Compound & Symmetry & Functional & G [GPa] \\
\hline
Ti4AlGe6Bi & Pmm2, orthorhombic & ML-r²SCAN & 73 \\